Estimates, from a fitted model

# ML-estimated band gap [eV]; ML-estimated thermal conductivity λ [W/(m K)]
Zn₂NF (Fm-3m, cubic): 3.3 4.4
Na₂SeS₃: 2.3 1.0
TlCr₀.₈₅Y₀.₁₅S₂ (R3m, rhombohedral): 0.9 0.9
CaAg₂SiSe₄ (I222, orthorhombic): 1.6 0.51
CoIBr: 3.4 1.7
SrZnS₂: 3.3 1.8
K₂CuPS₄ (Fddd, orthorhombic): 2.8 1.0
Br2GaH (C2/c): 4.6 1.5
Cd3Sn2Hg9Se16: 1.0 0.50
Na2Ga2B2O7: 4.0 3.4
Bi₂Se₀.₇₅O₂.₂₅: 1.1 1.0
S₂Ge₀.₁Si₀.₉: 3.6 3.9
CeReO₃: 0.66 3.8
Rb₃Y₃As₄H₂O₁₇: 5.1 1.8
NiSb₀.₁P₀.₉S₃: 1.6 4.6
Li₆Zr₂I₅N₃: 2.8 1.5
Nd₂TiS₅: 1.2 1.2
Ga0.8Sb1.2Te0.15: 0.61 2.8
Cs₀.₈Rb₁.₂Hg₃Se₄: 1.8 0.30
In₁.₆Al₀.₄Se₃: 2.0 0.8
CrOF: 3.2 8
Mn(GdSe₂)₂: 1.8 1.5
WS1.98Se0.02: 2.1 100
LiK₃SeO₉: 4.3 1.2
K₂.₅₅Rb₀.₄₅Nb₂AsSe₁₁: 1.5 0.70
Li0.6Na0.4NbO3: 3.7 2.8
AuBaPSe₄: 2.2 0.70
SrHo₀.₉₉Er₀.₀₁CuTe₃: 1.3 1.0
K₀.₉₄Rb₀.₀₆GaN₄H₈: 4.0 2.2
LaSb₀.₆₂Bi₁.₃₈ClO₄: 2.1 1.3
EuAsSe3: 1.1 1.0
Hg₄Bi₂I₃: 1.1 0.40